## Ti3O3P2 (Cmcm)
ML-r2SCAN + spin-orbit coupling results
valence spin splitting coefficient α: 0.000 eV Å

## Mn7H9LiIN (C2/c)
ML-r2SCAN + spin-orbit coupling results
valence spin splitting coefficient α: 0.000 eV Å

## PbLiRbS2 (C2/m)
ML-r2SCAN + spin-orbit coupling results
valence spin splitting coefficient α: 0.000 eV Å

## TaNa3Sb2O9 (R-3)
ML-r2SCAN + spin-orbit coupling results
valence spin splitting coefficient α: 0.000 eV Å

## Al2TlInBr8 (P-3m1)
ML-r2SCAN + spin-orbit coupling results
valence spin splitting coefficient α: 0.000 eV Å

## H4O10PaSe2 (P2_1/c)
ML-r2SCAN + spin-orbit coupling results
valence spin splitting coefficient α: 0.000 eV Å

## C5H8ClS3 (P2_1/c)
ML-r2SCAN + spin-orbit coupling results
valence spin splitting coefficient α: 0.000 eV Å

## RbBiCu2F6 (R-3)
ML-r2SCAN + spin-orbit coupling results
valence spin splitting coefficient α: 0.000 eV Å

## MgBeSi2N4 (Pc)
ML-r2SCAN + spin-orbit coupling results
valence spin splitting coefficient α: 0.060 eV Å

## Y2RaF8 (P4/mmm)
ML-r2SCAN + spin-orbit coupling results
valence spin splitting coefficient α: 0.000 eV Å

## AuBa2P (R-3m)
ML-r2SCAN + spin-orbit coupling results
valence spin splitting coefficient α: 0.000 eV Å

## Al2Tl2S5 (Cmcm)
ML-r2SCAN + spin-orbit coupling results
valence spin splitting coefficient α: 0.000 eV Å

## KH2SCl (P2/c)
ML-r2SCAN + spin-orbit coupling results
valence spin splitting coefficient α: 0.000 eV Å

## VBeRbO4 (Pnma)
ML-r2SCAN + spin-orbit coupling results
valence spin splitting coefficient α: 0.000 eV Å

## AlSrSb2 (C2/c)
ML-r2SCAN + spin-orbit coupling results
valence spin splitting coefficient α: 0.000 eV Å

## In9AlK7Cs14As17 (Ibam)
ML-r2SCAN + spin-orbit coupling results
valence spin splitting coefficient α: 0.000 eV Å

## C12H14Cl2 (P2_1/c)
ML-r2SCAN + spin-orbit coupling results
valence spin splitting coefficient α: 0.000 eV Å

## YBaCsCl6 (P-31c)
ML-r2SCAN + spin-orbit coupling results
valence spin splitting coefficient α: 0.000 eV Å

## PbK2F6 (P-3m1)
ML-r2SCAN + spin-orbit coupling results
valence spin splitting coefficient α: 0.000 eV Å

## K3PAs (Pmmn)
ML-r2SCAN + spin-orbit coupling results
valence spin splitting coefficient α: 0.000 eV Å

## CeCaRb2S4 (P2/m)
ML-r2SCAN + spin-orbit coupling results
valence spin splitting coefficient α: 0.000 eV Å

## Cd2Sb2O7 (Fd-3m)
ML-r2SCAN + spin-orbit coupling results
valence spin splitting coefficient α: 0.000 eV Å

## GaSO4Cl (P-1)
ML-r2SCAN + spin-orbit coupling results
valence spin splitting coefficient α: 0.000 eV Å

## Sc2Ge2NF13 (P-1)
ML-r2SCAN + spin-orbit coupling results
valence spin splitting coefficient α: 0.000 eV Å

## Cs2U3O8(WO3)2 (P-1)
ML-r2SCAN + spin-orbit coupling results
valence spin splitting coefficient α: 0.000 eV Å

## LaAsS3 (P2_1/c)
ML-r2SCAN + spin-orbit coupling results
valence spin splitting coefficient α: 0.000 eV Å

## Rh2Se2IBr (Cm)
ML-r2SCAN + spin-orbit coupling results
valence spin splitting coefficient α: 0.217 eV Å

## Sr2Sb2O2Te3 (P3)
ML-r2SCAN + spin-orbit coupling results
valence spin splitting coefficient α: 0.597 eV Å

## EuRb2AtBrCl2 (I4mm)
ML-r2SCAN + spin-orbit coupling results
valence spin splitting coefficient α: 0.105 eV Å

## Ba2Se2IF (P4/mnc)
ML-r2SCAN + spin-orbit coupling results
valence spin splitting coefficient α: 0.000 eV Å

## TlInAg2Te4 (I-4)
ML-r2SCAN + spin-orbit coupling results
valence spin splitting coefficient α: 0.343 eV Å

## ZnAg2GeTeS3 (Cm)
ML-r2SCAN + spin-orbit coupling results
valence spin splitting coefficient α: 0.460 eV Å